Estimates for ideal, clean interfaces

crystal, functional, remark, work of separation [J/m²]
rhombohedral RbTmO2(0001)/hexagonal InGaO3(0001) junction, estimated r2SCAN+rVV10, -, 1.14
Pmn21 WTe2(001) on Pm-3m CoGa(111), estimated r2SCAN+rVV10, -, 1.47
tetragonal TmOI(001)/cubic CsF(100) junction, estimated r2SCAN+rVV10, -, 0.2
I4/mmm In(001) on I4/mmm TiAl3(112), estimated r2SCAN+rVV10, -, 1.66
bcc Nb(100)/α-V2C(010) junction, estimated r2SCAN+rVV10, -, 4.57
Pm-3m FeRh(110) on Fm-3m ScB12(110), estimated r2SCAN+rVV10, -, 4.54
cubic MgAg(100)/cubic VN(100) junction, estimated r2SCAN+rVV10, -, 1.51
Pmmn RuB2(001) on P21/c ZrO2(110), estimated r2SCAN+rVV10, this method failed a lab check: work of separation, 2.04
P4/mmm BaNb4O6(001) on I4/mcm Ta2Si(101), estimated r2SCAN+rVV10, -, 1.87
Im-3m W(100) on P42/mnm MgF2(100), estimated r2SCAN+rVV10, this method failed a lab check: work of separation, 0.9
cubic LaSn3(100)/A15 Nb3Au(100) junction, estimated r2SCAN+rVV10, -, 2.96
tetragonal TaP(101)/chalcopyrite AgInTe2(110) junction, estimated r2SCAN+rVV10, this method failed a lab check: work of separation, 1.68
orthorhombic Cu2SnTe3(121)/B2 TiRe(110) junction, estimated r2SCAN+rVV10, -, 2.75
cubic KCl(110)/cubic CsF(110) junction, estimated r2SCAN+rVV10, -, 0.69
fcc Al(110)/tetragonal ZnSiAs2(110) junction, estimated r2SCAN+rVV10, this method failed a lab check: work of separation, 1.19
anti-rutile-structured Ti2N(110)–Cr(110) interface, estimated r2SCAN+rVV10, "this method has passed no lab check, and failed one on pairs that react", 3.26